- TaFe7C in Cmmm: ML-r²SCAN compression modulus 186 GPa
- Ni9IrSi2 in P4/mmm: ML-r²SCAN compression modulus 237 GPa